TiNb₄Al₅ [P4/mmm, No. 123] by ML-r²SCAN -> Debye temperature 458 K
BiMoS₄ [P2/m, No. 10] by ML-r2SCAN+rVV10 -> Debye temperature 234 K
TiNbNi₆ [P4/m, No. 83] by ML-r²SCAN -> Debye temperature 479 K
La4Hf3Sn [I4/mmm] by ML-r²SCAN -> Debye temperature 193 K
C₁₂H₁₉N₃O₄ [Pc, No. 7] by ML-r²SCAN -> Debye temperature 336 K
NaBi₅Se₈ [F-43m, No. 216] by ML-r2SCAN+rVV10 -> Debye temperature 104 K
Y₃MgIr₃Li₂ [Amm2, No. 38] by ML-r²SCAN -> Debye temperature 270 K
Li4PbNiO6 [C2] by ML-r2SCAN+U -> Debye temperature 498 K
K₂PtO₃ [C2, No. 5] by ML-r²SCAN -> Debye temperature 272 K
Sc10Al3Si3Ge2C4 [P4/mmm] by ML-r²SCAN -> Debye temperature 618 K
KSn₂Ca₂ [C2/m, No. 12] by ML-r2SCAN+rVV10 -> Debye temperature 231 K
Zr₄AlGe [P4/mcc, No. 124] by ML-r²SCAN -> Debye temperature 409 K